# Approximate values from a learned model for materials that may not exist (not first-principles results)

We ran ML-r2SCAN+rVV10 on bilayer Mn2NiSe4 (remark: this method failed a lab check) and found that its W_sep is 0.471 J/m^2.

We ran ML-r2SCAN+rVV10 on 2L-V2Se2O7H2 (remark: this method failed a lab check) and found that its W_sep is 0.610 J/m^2.

We ran ML-r2SCAN+rVV10 on the V bilayer (remark: this method failed a lab check) and found that its W_sep is 0.400 J/m^2.

We ran ML-r2SCAN+rVV10 on bilayer Nb2PdTe6 (remark: this method failed a lab check) and found that its W_sep is 0.360 J/m^2.

We ran ML-r2SCAN+rVV10 on 2L-InOCl (remark: this method failed a lab check) and found that its W_sep is 0.211 J/m^2.

When 2L-Te2PdSe6 is calculated with ML-r2SCAN+rVV10 (remark: this method failed a lab check), the W_sep is 0.339 J/m^2.

We ran ML-r2SCAN+rVV10 on 2L-TaOCl2 (remark: this method failed a lab check) and found that its W_sep is 0.227 J/m^2.

We ran ML-r2SCAN+rVV10 on 2L-La2PBr2 (remark: this method failed a lab check) and found that its W_sep is 0.203 J/m^2.

We ran ML-r2SCAN+rVV10 on 2L-GaTe (remark: this method failed a lab check) and found that its W_sep is 0.232 J/m^2.

When bilayer CuCrP2Se6 (group 148) is calculated with ML-r2SCAN+rVV10 (remark: this method failed a lab check), the W_sep is 0.275 J/m^2.

We ran ML-r2SCAN+rVV10 on 2L-SnCl4 (remark: this method failed a lab check) and found that its W_sep is 0.174 J/m^2.

When 2L-Nb2PtS6 is calculated with ML-r2SCAN+rVV10 (remark: this method failed a lab check), the W_sep is 0.352 J/m^2.

When 2L-OsNI is calculated with ML-r2SCAN+rVV10 (remark: this method failed a lab check), the W_sep is 0.320 J/m^2.

When 2L-GeTe2S6 is calculated with ML-r2SCAN+rVV10 (remark: this method failed a lab check), the W_sep is 0.275 J/m^2.

When 2L-Ni2S is calculated with ML-r2SCAN+rVV10 (remark: this method failed a lab check), the W_sep is 0.467 J/m^2.

When 2L-LiAlI4O12 is calculated with ML-r2SCAN+rVV10 (remark: this method failed a lab check), the W_sep is 0.697 J/m^2.

When 2L-VTe2 is calculated with ML-r2SCAN+rVV10 (remark: this method failed a lab check), the W_sep is 0.361 J/m^2.

When 2L-TcTe2 is calculated with ML-r2SCAN+rVV10 (remark: this method failed a lab check), the W_sep is 0.329 J/m^2.

We ran ML-r2SCAN+rVV10 on 2L-LaGeCl (remark: this method failed a lab check) and found that its W_sep is 0.292 J/m^2.

We ran ML-r2SCAN+rVV10 on bilayer ZrAgP2Se6 (remark: this method failed a lab check) and found that its W_sep is 0.264 J/m^2.

We ran ML-r2SCAN+rVV10 on 2L-FeGa2S4 (remark: this method failed a lab check) and found that its W_sep is 0.263 J/m^2.

We ran ML-r2SCAN+rVV10 on 2L-YSe3 (remark: this method failed a lab check) and found that its W_sep is 0.372 J/m^2.

When 2L-ZrSeS is calculated with ML-r2SCAN+rVV10 (remark: this method failed a lab check), the W_sep is 0.278 J/m^2.

When bilayer Sb4Te3Se3 is calculated with ML-r2SCAN+rVV10 (remark: this method failed a lab check), the W_sep is 0.310 J/m^2.

When bilayer HfNCl is calculated with ML-r2SCAN+rVV10 (remark: this method failed a lab check), the W_sep is 0.251 J/m^2.

When 2L-MnSb2Te4 is calculated with ML-r2SCAN+rVV10 (remark: this method failed a lab check), the W_sep is 0.314 J/m^2.

We ran ML-r2SCAN+rVV10 on 2L-VSe3 (remark: this method failed a lab check) and found that its W_sep is 0.369 J/m^2.

When bilayer CuPb2O2Cl2 is calculated with ML-r2SCAN+rVV10 (remark: this method failed a lab check), the W_sep is 0.350 J/m^2.

We ran ML-r2SCAN+rVV10 on 2L-HgAsSe3 (remark: this method failed a lab check) and found that its W_sep is 0.293 J/m^2.

When 2L-O2Te3 is calculated with ML-r2SCAN+rVV10 (remark: this method failed a lab check), the W_sep is 0.388 J/m^2.

We ran ML-r2SCAN+rVV10 on 2L-FeTeO3 (remark: this method failed a lab check) and found that its W_sep is 0.454 J/m^2.

We ran ML-r2SCAN+rVV10 on 2L-MoNBr3 (remark: this method failed a lab check) and found that its W_sep is 0.184 J/m^2.